According to ML-r²SCAN+rVV10, P-3m1 PtSe2(0001) on Fm-3m GdSb(100) (remark: this method failed a lab check) has a work of separation of 0.59 J/m².
At the ML-r²SCAN+rVV10 level, SrF2(110) [Fm-3m]/MgF2(100) [P42/mnm] (remark: this method failed a lab check) shows a work of separation of 0.55 J/m².
At the ML-r²SCAN+rVV10 level, Ag2GeS3(100) [Cmc21]/LiF(100) [Fm-3m] (remark: this method failed a lab check) shows a work of separation of 0.21 J/m².
According to ML-r²SCAN+rVV10, Nb4AlC3(0001) [P63/mmc]/RbLaS2(10-14) [R-3m], fit 2 (remark: this method failed a lab check) has a work of separation of 1.29 J/m².
At the ML-r²SCAN+rVV10 level, Ti3O(0001) [P-31c]/TiRe(111) [Pm-3m] (remark: this method failed a lab check) shows a work of separation of 5.54 J/m².
At the ML-r²SCAN+rVV10 level, P4/mbm Nb3Si2(100) on P41212 TeO2(101) (remark: this method failed a lab check) shows a work of separation of 3.21 J/m².
According to ML-r²SCAN+rVV10, Ir2P(111) [Fm-3m]/VNi3(112) [I4/mmm], fit 2 (remark: this method failed a lab check) has a work of separation of 4.27 J/m².
At the ML-r²SCAN+rVV10 level, Pm-3m SrZrO3(110) on Cmce Bi2TeO6(010) (remark: this method failed a lab check) shows a work of separation of 2.11 J/m².
At the ML-r²SCAN+rVV10 level, AgAlTe2(110) [I-42d]/TeO2(100) [P41212] (remark: this method failed a lab check) shows a work of separation of 0.62 J/m².
At the ML-r²SCAN+rVV10 level, HfSi2(010) [Cmcm]/Ge(100) [Fd-3m] (remark: this method failed a lab check) shows a work of separation of 2.30 J/m².
At the ML-r²SCAN+rVV10 level, Ti3Al(0001) [P63/mmc]/CaO(100) [Fm-3m] (remark: this method failed a lab check) shows a work of separation of 1.23 J/m².
At the ML-r²SCAN+rVV10 level, LaMg3(100) [Fm-3m]/SiO2(01-11) [P3221] (remark: this method failed a lab check) shows a work of separation of 2.15 J/m².
According to ML-r²SCAN+rVV10, SnSe(010) [Cmcm]/BaMg2As2(10-11) [P-3m1] (remark: this method failed a lab check) has a work of separation of 0.56 J/m².
At the ML-r²SCAN+rVV10 level, As(0001) [R-3m]/TiH2(112) [I4/mmm] (remark: this method failed a lab check) shows a work of separation of 1.26 J/m².
At the ML-r²SCAN+rVV10 level, RuO2(110) [P42/mnm]/FeAl3Si2(100) [Pbcn] (remark: this method failed a lab check) shows a work of separation of 3.66 J/m².
At the ML-r²SCAN+rVV10 level, Cmcm ZrSi2(001) on Cm AlGa3N4(010) [wurtzite (11-20)] (remark: this method failed a lab check) shows a work of separation of 1.86 J/m².
At the ML-r²SCAN+rVV10 level, Pm-3m SrTiO3(100) on Cmcm DyCl3(010) (remark: this method failed a lab check) shows a work of separation of 0.35 J/m².
According to ML-r²SCAN+rVV10, Er2O2Se(01-11) [P-3m1]/ZnSiAs2(110) [I-42d] (remark: this method failed a lab check) has a work of separation of 0.68 J/m².
At the ML-r²SCAN+rVV10 level, YMg(110) [Pm-3m]/ZrSi2(010) [Cmcm] (remark: this method failed a lab check) shows a work of separation of 3.58 J/m².
According to ML-r²SCAN+rVV10, TiW(111) [Fd-3m] [bcc (111)]/LaPt2(111) [Fd-3m], fit 4 (remark: this method failed a lab check) has a work of separation of 4.06 J/m².
According to ML-r²SCAN+rVV10, KCl(110) [Fm-3m]/BeS(110) [F-43m] (remark: this method failed a lab check) has a work of separation of 0.28 J/m².
At the ML-r²SCAN+rVV10 level, ZrB2(0001) [P6/mmm]/Bi2Te3(0001) [R-3m] (remark: this method failed a lab check) shows a work of separation of 2.38 J/m².
At the ML-r²SCAN+rVV10 level, YB12(110) [Fm-3m]/AlN(10-10) [P63mc] (remark: this method failed a lab check) shows a work of separation of 2.76 J/m².
According to ML-r²SCAN+rVV10, ZrH2(112) [I4/mmm]/PtCoO2(01-12) [R-3m] (remark: this method failed a lab check) has a work of separation of 2.72 J/m².